Estimated by a model fitted to DFT

Formula & Functional & Remark & Result \\
\hline
tetragonal yttrium disilicide (001) grown on strontium hydride chloride (001) & ML-r²SCAN+rVV10 & this method failed a lab check: work of separation & work per unit area to separate the interface into two free surfaces 0.55 J/m^2 \\
TaNi$_2$ (001) grown on diplatinum silicide (100) & ML-r²SCAN+rVV10 & - & work per unit area to separate the interface into two free surfaces 3.87 J/m^2 \\
HoMg (100) grown on antimony (0001) & ML-r²SCAN+rVV10 & - & work per unit area to separate the interface into two free surfaces 1.85 J/m^2 \\
MgAg (110) grown on palladium (110) & ML-r²SCAN+rVV10 & - & work per unit area to separate the interface into two free surfaces 3.56 J/m^2 \\
lithium selenide (110) grown on strontium peroxide (001) & ML-r²SCAN+rVV10 & - & work per unit area to separate the interface into two free surfaces 0.39 J/m^2 \\
nickel (001)/hafnium carbide (001) interface & ML-r²SCAN+rVV10 & this method has passed no lab check, and failed one on pairs that react & reversible work per unit area to separate the interface into two free surfaces 3.25 J/m^2 \\
Pm-3m HfRu(100) on P63/mmc Hf2S(10-12) & ML-r²SCAN+rVV10 & - & work per unit area to separate the interface into two free surfaces 4.97 J/m^2 \\
PdCu$_3$ (111) grown on sodium oxide (111) & ML-r²SCAN+rVV10 & this method failed a lab check: work of separation & work per unit area to separate the interface into two free surfaces 0.64 J/m^2 \\